# ML estimates (not calculations)

Formula & Theory & Remark & Electron barrier [eV] \\
\hline
ErBi–diamond (001) interface & ML-r2SCAN with HSE06 band edges & this method failed a lab check; 4f levels left out & 4.37 \\